ML-r²SCAN+rVV10 gives Re(0001) on KTaO₃(110) (remark: this method failed a lab check) a work of separation of 1.28 J m⁻².